Machine-learning estimates, not calculations

We ran estimated r2SCAN+rVV10 on Hf(0001) on a TaSi2(10−11) (C40 type) substrate (remark: this method has passed no lab check, and failed one on pairs that react) and found that its work of separation is 3.92 J/m².

When PtS(101)/RuP2(001) is calculated with estimated r2SCAN+rVV10, the work of separation is 1.91 J/m².

When NiSi2(110)/Ga2Se3(010) is calculated with estimated r2SCAN+rVV10 (remark: this method failed a lab check: work of separation), the work of separation is 0.85 J/m².

We ran estimated r2SCAN+rVV10 on Be(0001) on BaO-ended BaTiO3(001) (cubic perovskite structure) (remark: this method failed a lab check: a work of adhesion's change between two substrates) and found that its work of separation is 0.82 J/m².

When TiO2(101) [P42/mnm]/KO(111) is calculated with estimated r2SCAN+rVV10, the work of separation is 0.47 J/m².

We ran estimated r2SCAN+rVV10 on Pc Ag2ZnSiS4(010) on Fm-3m CeO2(111) and found that its work of separation is 0.83 J/m².

We ran estimated r2SCAN+rVV10 on Fd-3m Si(111) on Fm-3m Na2Te(111) and found that its work of separation is 0.64 J/m².

We ran estimated r2SCAN+rVV10 on FeNi3(110)/Na(110) and found that its work of separation is 1.61 J/m².

When LaOF(100)/SrMoO4(001) is calculated with estimated r2SCAN+rVV10, the work of separation is 0.62 J/m².

When Pa-3 PdSb2(111) on Fm-3m ScB12(111) is calculated with estimated r2SCAN+rVV10, the work of separation is 2.94 J/m².

When NiMnSb(111)/IrGe4(0001) is calculated with estimated r2SCAN+rVV10, the work of separation is 2.87 J/m².

We ran estimated r2SCAN+rVV10 on Cmcm ZrGe2(010) on Pnma SrRuO3(100) and found that its work of separation is 2.96 J/m².